Output of a DFT surrogate for materials that may not exist (not first-principles results):

When Cs$_{3}$K$_{5}$ZrTe$_{9}$ (space group C222$_{1}$, no. 20) is calculated with ML-r2SCAN+rVV10, the static dielectric constant is 8.7.

We ran ML-r2SCAN meta-GGA on neutral V$_\text{O}$ in Zn$_{2}$SiO$_{4}$ (zinc silicate) (space group Pnma, no. 62) (under oxygen-rich conditions) and found that its formation energy is 5.22 eV.

We ran ML-r2SCAN+rVV10 with HSE06 band edges on the interface between Ta(110) and LiNbO$_{3}$(11$\bar{2}$0) and found that its electron barrier is 0.77 eV.

When a ($\bar{1}$31)-oriented surface of NaLuP$_{2}$S$_{6}$ (space group P$\bar{1}$, no. 2) is calculated with an ML model of the study of adsorption in HSE06 (starting from r2SCAN's structures), the adsorption energy of O by HSE06 is 1.47 eV.

We ran ML-r2SCAN meta-GGA on amorphous Ni73Y14Ta5La8 (remark: a learned potential made the glass; the modulus is about 15% above a fully relaxed glass's) and found that its Young's modulus is 82 GPa.

We ran ML-r2SCAN+U on Ta2Hf4O9 (space group P-3c1) and found that its shear modulus is 96 GPa.

When CaBa3Hf2Nb2O12 (space group I4/mmm) is calculated with ML-r2SCAN+rVV10, the shear modulus is 98 GPa.

We ran ML-r2SCAN+rVV10 on Ru$_{2}$TeS$_{3}$ (space group R3, no. 146) and found that its shear modulus is 108 GPa.

We ran ML-r2SCAN+rVV10 with HSE06 band edges on the interface between CuAu(101) and Mg$_{2}$SiO$_{4}$(100) and found that its electron barrier is 3.82 eV.

When a (110)-oriented surface of Li$_{2}$RhAs (space group F$\bar{4}$3m, no. 216) is calculated with ML-r2SCAN+rVV10, the surface energy is 0.96 J/m².

When a (10$\bar{1}$)-oriented surface of Hg$_{2}$SnS$_{4}$ (space group Pc, no. 7) is calculated with ML-r2SCAN+rVV10, the ionization energy is 6.17 eV.

We ran ML-r2SCAN meta-GGA on CuRh$_{3}$ (space group P$\bar{6}$m2, no. 187) and found that its formation energy is 0.05 eV per atom.